# Predictions of a model fitted to DFT for known or invented materials (not simulated directly)

compound, space group, method, hydrostatic bulk modulus [GPa]
TiAgAl3, "P21/m, No. 11", ML-r2SCAN, 104
Ta3CoN, Cmcm, ML-r2SCAN, 267
Ca(NH2)2, "P21/c, No. 14", ML-r2SCAN, 27
Y2ZrO5, "Cmme, No. 67", ML-r2SCAN, 149
Cu2BaTe3, "Imm2, No. 44", ML-r2SCAN+rVV10, 39
BaGe3Se4, "Pm, No. 6", ML-r2SCAN+rVV10, 35
TaTi6Cr2Ga3C3, "Cmmm, No. 65", ML-r2SCAN, 159
La2Zn3In, Cm, ML-r2SCAN, 56